Using Fe₂.₄₁Al₀.₃₆O₃.₉₇C₀.₀₃? Its ML-estimated coefficient of linear thermal expansion is 12 10⁻⁶/K. The ML-estimated linear thermal expansivity associated with Hf3Mg3RuO11 is 6.9 10⁻⁶/K. Hint: TmLu₂AgO₅ has an ML-estimated coefficient of linear thermal expansion of 13.1 10⁻⁶ K⁻¹. RbAlGeO₄ sample notes — ML-estimated linear thermal expansion coefficient should be 11.3 10⁻⁶/K.